Estimates, from a fitted model

ML-estimated thermal conductivity [W/(cm K)]
Ga2CuS2.7Te0.8 0.025
tetragonal neodymium pyrogermanate (P4₁) 0.019
thallium dilead pentabromide 0.0036
HoK₃Br₆ 0.008
Sr₀.₄₈Ba₁.₅₂TiOF₆ 0.013
GaNa₃Te₃ 0.009
CdCrI₅ 0.0068
hexagonal Zr₅Ge₃O (P6₃/mcm) 0.09
BaO₃ 0.016
In₂LiCl₇ 0.009
As3K2RbSe6 0.008
SrCl₁.₉₄N₀.₀₆ 0.014
AlSb₀.₇P₀.₃ 0.15
Ba4In4GeSe12 0.0060
SrPO3 0.022
ClO 0.023
Ni₃BeCl₈ 0.026
As2HoCu2 0.11
Bi₂OsZr₆ 0.10
Al0.55Ga0.45Sb 0.17
lanthanum sulfide bromide 0.011
Fe₁.₄₇Mg₀.₅₃SiO₄ 0.028
PtAsSe 0.11
Al₀.₆₈B₀.₃₂N 0.21
Ca0.26Sr0.74F2 0.036
Cr₁.₁₇CuSi₀.₈₃S₄ 0.013
monoclinic BiRbK₂Br₆ (C2/c) 0.0036
MnPTe₃ 0.034
AlSiTe₃ 0.012
FeAl₂KI₆Cl₃ 0.0068
InSnSe3 0.009
Ag₂CsCl₃ 0.0019